* Al7GaN8 (#8), Ga_Al, Δμ at the growth limit of lowest defect ΔHf: ML-r2SCAN with HSE06 band edges (remark: further charges may be stable) energy of defect formation with the Fermi level at the gap centre 0.0 eV
* NaTaO2F2 (P21), Br on O's site, in the growth that favours it most: ML-r2SCAN with HSE06 band edges (remark: further charges may be stable) energy of defect formation with the Fermi level at the gap centre 0.3 eV
* Be3Se2S (#36), P_Se: an ML model of the study of a defect (r2SCAN+rVV10, against HSE06's band edges, with one trapped carrier's self-interaction removed) (remark: further charges may be stable) defect formation enthalpy at mid-gap EF under the growth conditions most favourable to the defect 0.2 eV
* Ti4Sr3BaO12 (#107), H_i: an ML model of the study of a defect (r2SCAN, against HSE06's band edges) (remark: further charges may be stable) defect formation enthalpy at mid-gap EF under the growth conditions most favourable to the defect 0.4 eV
* InLu2P3 (Cc), interstitial Li: an ML model of the study of a defect (r2SCAN, against HSE06's band edges) (remark: further charges may be stable) defect formation enthalpy at mid-gap EF under the growth conditions most favourable to the defect 0.3 eV
* Pb3GeO5 (#4), As_Ge, Δμ at the growth limit of lowest defect ΔHf: ML-r2SCAN with HSE06 band edges (remark: further charges may be stable) energy of defect formation with the Fermi level at the gap centre -0.1 eV
* BaLiAs (#187), K_Ba, Δμ at the growth limit of lowest defect ΔHf: ML-r2SCAN+rVV10 with HSE06 band edges (remark: further charges may be stable) energy of defect formation with the Fermi level at the gap centre 0.6 eV
* AsS2 (#4), Si_As: an ML model of the study of a defect (r2SCAN+rVV10, against HSE06's band edges) (remark: further charges may be stable) defect formation enthalpy at mid-gap EF under the growth conditions most favourable to the defect 1.7 eV
* C5H4BrNO3 (#2), Fe_N, Δμ at the growth limit of lowest defect ΔHf: ML-r2SCAN with HSE06 band edges (remark: further charges may be stable) energy of defect formation with the Fermi level at the gap centre 2.3 eV
* MgSrAsF (#129), V_As, Δμ at the growth limit of lowest defect ΔHf: ML-r2SCAN with HSE06 band edges (remark: further charges may be stable) energy of defect formation with the Fermi level at the gap centre 0.8 eV
* palladium metaarsenate (#162), Ge_i: an ML model of the study of a defect (r2SCAN, against HSE06's band edges) (remark: further charges may be stable) defect formation enthalpy at mid-gap EF under the growth conditions most favourable to the defect 4.6 eV
* alpha-dibismuth trimolybdenum dodecaoxide, Ge_Bi: an ML model of the study of a defect (r2SCAN, against HSE06's band edges) (remark: further charges may be stable) defect formation enthalpy at mid-gap EF under the growth conditions most favourable to the defect 1.7 eV